Neural-network predictions:

formula; method; valence band offset of the film with respect to the substrate [eV]
LaYO3(001) (Pnma)/AlAs(110) (F-43m) heterojunction; ML-r²SCAN+rVV10 with HSE06 band edges; -2.31
MgAl2Se4(0001) (R-3m)/Zr3GeO8(101) (I-42m) heterojunction; ML-r²SCAN+rVV10 with HSE06 band edges; 1.64
6H SiC(10-10)/BiVO4(010) (C2/c) heterojunction; ML-r²SCAN+rVV10 with HSE06 band edges; 1.21
ZnSe(110) (F-43m)/RbLaO2(10-14) (R-3m) heterojunction; ML-r²SCAN+rVV10 with HSE06 band edges; 0.30
CaZrO3(001) (Pnma)/Sr4P2O(001) (I4/mmm) heterojunction; ML-r²SCAN+rVV10 with HSE06 band edges; -3.19
BeSiN2(010) (Pna21)/Sb2Se3(100) (Pnma) heterojunction; ML-r²SCAN+rVV10 with HSE06 band edges; -1.51
CoAsS(100) (Pca21)/PbBr2(001) (Pnma) heterojunction; ML-r²SCAN+rVV10 with HSE06 band edges; 1.30
YCuO2(11-22) (P63/mmc)/Na3Sb(0001) (P63/mmc) heterojunction; ML-r²SCAN+rVV10 with HSE06 band edges; -1.52